1L PdSe2 in contact with ZrSiSe was studied in ML-r2SCAN+rVV10, where its unrelaxed W_sep equals 0.27 J m-2. monolayer α-In2Se3 (tetrahedral In down) on Al(100) was studied in ML-r2SCAN+rVV10, where its unrelaxed W_sep equals 0.29 J m-2. 1L BiOI in contact with Au (111) was studied in ML-r2SCAN+rVV10, where its unrelaxed W_sep equals 0.43 J m-2. 1L arsenene in contact with Mg (10-10) was studied in ML-r2SCAN+rVV10, where its unrelaxed W_sep equals 0.53 J m-2. Within ML-r2SCAN+rVV10, 1L h-BN in contact with ZrSiSe is found to have an unrelaxed W_sep of 0.27 J m-2. Within ML-r2SCAN+rVV10, monolayer ZrS2 on Tl(0001) is found to have an unrelaxed W_sep of 0.64 J m-2. 1L BiOCl in contact with NbN (100) was studied in ML-r2SCAN+rVV10, where its unrelaxed W_sep equals 0.79 J m-2. Within ML-r2SCAN+rVV10, 1L phosphorene in contact with Mo (111) is found to have an unrelaxed W_sep of 5.60 J m-2. Within ML-r2SCAN+rVV10, 1L WSSe (S side down) in contact with NbSe2 is found to have an unrelaxed W_sep of 0.30 J m-2. 1L InSe in contact with Cd (10-10) was studied in ML-r2SCAN+rVV10, where its unrelaxed W_sep equals 0.34 J m-2. Within ML-r2SCAN+rVV10, 1L MoS2 in contact with Cr (100) is found to have an unrelaxed W_sep of 3.39 J m-2. Within ML-r2SCAN+rVV10, monolayer PtS2 on Co(10-10) is found to have an unrelaxed W_sep of 2.06 J m-2.